Surrogate-model predictions

Task: estimate the ML-hybrid DFT (HSE06) result for a defect pair of Ta substituting for Hf and Ge substituting for Zr in monoclinic hafnium zirconate (#7) (modeled as an ordered alloy) (remark: shallow levels aren't counted).
Answer: (2-/3-) defect level above the top of the valence band 5.28 eV

Task: estimate the estimated hybrid DFT (HSE06) result for S on Mo's site next to Sc on Mo's site in 2H-MoS2 (P63/mmc).
Answer: association energy (neutral defects, > 0 is attractive) 0.7 eV

Q: What does ML-hybrid DFT (HSE06) give for a defect pair of N substituting for O and Al substituting for Ga in monoclinic gallium sesquioxide?
A: The association energy (neutral defects, > 0 is attractive) is -0.21 eV.

Q: What does ML-estimated hybrid DFT (HSE06) give for Sr on La's site next to interstitial vanadium (V, which isn't a vacancy) in hexagonal La2O3 (P-3m1)?
A: The association energy (Sr(La)^- + vanadium(i)^2+ ⇌ (Sr(La)–vanadium(i))^+, > 0 is attractive) is 0.55 eV.

Task: estimate the ML-estimated hybrid DFT (HSE06) result for a defect pair of a Fe interstitial and an O vacancy defect in monoclinic hafnium(IV) oxide (#14) (remark: shallow levels aren't counted).
Answer: (3+/2+) defect level above the top of the valence band 2.75 eV

Task: estimate the ML-estimated hybrid DFT (HSE06) result for a defect pair of a Be interstitial and Te substituting for O in C-type yttrium sesquioxide.
Answer: association energy (Te(O)^- + Be(i)^0 ⇌ (Te(O)–Be(i))^-, > 0 is attractive) 0.7 eV

Q: What does surrogate hybrid DFT (HSE06) give for a defect pair of a Li interstitial and N substituting for O in bixbyite diindium trioxide (#206)?
A: The association energy (N(O)^- + Li(i)^+ ⇌ (N(O)–Li(i))^0, > 0 is attractive) is 0.51 eV.

Q: What does surrogate hybrid DFT (HSE06) give for a defect pair of a Cu interstitial and S substituting for As in zinc blende aluminium arsenide (#216) (remark: shallow levels aren't counted)?
A: The (2+/0) defect level below the bottom of the conduction band is 0.72 eV.

Q: What does ML-predicted DFT (r2SCAN) give for diffusion of interstitial Sb in bixbyite scandium sesquioxide (q=+5)?
A: The migration barrier is 2.5 eV.

Task: estimate the ML-predicted DFT (r2SCAN) result for diffusion of Nb-site Au via Nb vacancies in bcc columbium.
Answer: migration barrier 1.31 eV

Task: estimate the ML-hybrid DFT (HSE06) result for interstitial Mn next to interstitial vanadium (V, which isn't a vacancy) in MgO (Fm-3m).
Answer: association energy (Mn(i)^3+ + vanadium(i)^3+ ⇌ (Mn(i)–vanadium(i))^6+, > 0 is attractive) -2.44 eV

Q: What does surrogate hybrid DFT (HSE06) give for a defect pair of a Si vacancy defect and Sn substituting for Si in β-trisilicon tetranitride (#176)?
A: The association energy (Fermi energy at the valence band edge, > 0 is attractive) is 1.29 eV.